Pn-3m Cu2O(110) on I23 Bi12GeO20(100) was studied in ML-r2SCAN+rVV10 (remark: this method failed a lab check), where its interface separation energy equals 1.26 J/m2.
Within ML-HSE06 hybrid DFT, orthorhombic Ag2MgTeSe4 [Imma, no. 74] is found to have a predicted E_g of 0.00 eV.
Within ML-r2SCAN meta-GGA, tetragonal KCa2PO4 [I-42m, no. 121] is found to have a shear modulus G of 26.0 GPa.
Hf2Ge(112)/InAs(111)A was studied in ML-r2SCAN+rVV10 (remark: this method failed a lab check), where its interface separation energy equals 2.44 J/m2.
Within ML-r2SCAN+rVV10, monolayer arsenene on Y(0001) is found to have an unrelaxed work of separation W_sep of 4.03 J/m2.
the a-SiO2/a-HfO2 heterostructure with a ternary oxide interlayer of 75 cation% Lu and 25 cation% Sr was studied in ML-r2SCAN meta-GGA (remark: a learned potential made the glass; this method failed a lab check; the HfO2 is largely crystalline), where its V_th shift equals -0.497 V.
the MnSe(100)/WSe2(0001) interface was studied in ML-r2SCAN+rVV10 with HSE06 band edges, where its barrier height for holes going from the film to the substrate equals 0.29 eV.
tetragonal Zr6MoPt [I4/mmm, no. 139] was studied in ML-r2SCAN meta-GGA, where its ħω_p equals 3.71 eV.
The (30-1) surface of Bi2F7 [P21/m] (from the bulk band edges) was studied in ML-HSE06 hybrid DFT, where its ionisation energy equals 9.41 eV.
amorphous W82O18 oxide was studied in ML-r2SCAN+rVV10 (remark: a learned potential made the glass), where its mass density equals 5.29 g/cm3.
Within ML-r2SCAN meta-GGA, amorphous In78Ga13P9 oxide (remark: a learned potential made the glass) is found to have a static dielectric constant ε_0 of 14.6.
a Nb5Te4/β-Ga2O3(001) Schottky junction was studied in ML-r2SCAN with HSE06 band edges (remark: this method failed a lab check), where its electron Schottky barrier equals 0.16 eV.